Approximate values from a learned model for possibly hypothetical materials (not simulated directly).

At the ML-r²SCAN level, Nd2Os2Ga in Immm shows a Poisson's ratio of 0.36.
According to ML-r2SCAN+U shifted to the HSE06 gap, TiMg3O4 in P-3m1, #164 has a limiting efficiency of a 0.5-micrometre-thick solar cell based on the direct absorption spectrum of 14 %.